Throughout this document, values are a machine-learned model's estimates of what the named functional would produce, not calculations or measurements. Some random noise has been added.

We report the surrogate r2SCAN segregation energy (energy change on moving the dopant from inside the semiconductor to its most stable interface site) for an interstitial F atom sitting between the Ga film and the Si(110) surface (remark: an idealized interface) as -1.7 eV.
Property: relaxed work of separation (impurity left on the energetically preferred surface); system: the interface between Sb(0001) and X1 oxyorthosilicate-type La2SiO5(100) containing 9.5e14 B atoms per square centimetre (remark: this method failed a lab check: a work of adhesion's change between two substrates); surrogate r2SCAN+rVV10 value: 0.7 J/m2.
The surrogate HSE06 number for the binding energy of a defect pair in SiGe with a single Mg atom replacing Si next to an interstitial H atom (remark: all defects neutral) is 2.0 eV.
With the surrogate HSE06 functional, the total association energy (energy released when the vacancy and all dopants come together, all species neutral) for the dopant-decorated vacancy S2SiV in Ge works out to 4.3 eV.
Within the surrogate HSE06 approximation, the pair dissociation energy (energy needed to split the neutral pair into isolated neutral defects) for a single In atom replacing Cd adjacent to one F atom in place of a host Te atom in CdTe (F-43m) takes the value 0.6 eV.
